Estimates from a network trained on simulations for real and hypothetical materials (not first-principles results):

Within ML-r²SCAN, Y₃Mg₂As₉ [Immm] is found to have a plasma frequency of 3.56 eV. Within an ML model of a dielectric-dependent hybrid + spin-orbit coupling, the interface of KTaₓSb₁₋ₓO₃ (x = 0.5) with BaTiₓGe₁₋ₓO₃ (x = 0.75), strained to BaTiO₃ (001) (remark: this method failed a lab check) is found to have an electron barrier from the first layer into the second of -1.05 eV.